Predictions of a model fitted to DFT for real and hypothetical materials

We ran ML-HSE06 hybrid DFT on K2LiCrBr6 (P-3m1) and found that its estimated E<sub>gap</sub> is 3.05 eV. When CaGd<sub>3</sub>Hg<sub>6</sub>O<sub>13</sub> (P-1) is calculated with ML-HSE06 hybrid DFT, the estimated E<sub>gap</sub> is 0.55 eV. We ran ML-G0W0 with spin-orbit coupling on RbTlO<sub>2</sub> (R-3m) and found that its estimated E<sub>gap</sub> is 2.16 eV. When Cd<sub>2</sub>VO<sub>3</sub>(PO<sub>4</sub>) (Cm) is calculated with ML-HSE06 hybrid DFT, the estimated E<sub>gap</sub> is 4.42 eV. We ran ML-evGW0 on BiNbO<sub>4</sub> (P-31m) and found that its estimated E<sub>gap</sub> is 3.67 eV. We ran ML-G0W0 with spin-orbit coupling on Ti8Si7GePd8 (Cc) and found that its estimated E<sub>gap</sub> is 0.64 eV. We ran ML-HSE06 hybrid DFT on Rb<sub>12</sub>Te<sub>4</sub>Ir<sub>3</sub>Rh<sub>9</sub>S<sub>30</sub> (P2<sub>1</sub>) and found that its estimated E<sub>gap</sub> is 1.87 eV. We ran ML-HSE06 hybrid DFT on SrMg<sub>6</sub>Fe<sub>3</sub>O<sub>13</sub> (P2<sub>1</sub>/c) and found that its estimated E<sub>gap</sub> is 1.68 eV. When Ra<sub>5</sub>Sb<sub>4</sub> (Cmce) is calculated with ML-G0W0 with spin-orbit coupling, the estimated E<sub>gap</sub> is 0.97 eV. When Zn<sub>3</sub>Ge<sub>3</sub>B<sub>5</sub>AsN<sub>10</sub> (Pna2<sub>1</sub>) is calculated with ML-HSE06 hybrid DFT, the estimated E<sub>gap</sub> is 3.65 eV. We ran ML-HSE06 hybrid DFT on IrS2 (Pnma) and found that its estimated E<sub>gap</sub> is 1.03 eV. When ZnCa<sub>3</sub>S<sub>4</sub> (P-4m2) is calculated with ML-HSE06 hybrid DFT, the estimated E<sub>gap</sub> is 3.25 eV. When NiFe(AsO<sub>4</sub>)<sub>2</sub> (P2<sub>1</sub>/m) is calculated with ML-HSE06 hybrid DFT, the estimated E<sub>gap</sub> is 1.17 eV. We ran ML-G0W0 with spin-orbit coupling on Mg5ZnCd6Te4S8 (P3) and found that its estimated E<sub>gap</sub> is 2.37 eV. We ran ML-HSE06+D3 on Cu<sub>2</sub>SnSiSe<sub>4</sub> (P-1) and found that its estimated E<sub>gap</sub> is 1.65 eV. We ran ML-HSE06 hybrid DFT on Li<sub>2</sub>HfCrIr<sub>2</sub>GeSi (R3m) and found that its estimated E<sub>gap</sub> is 1.17 eV.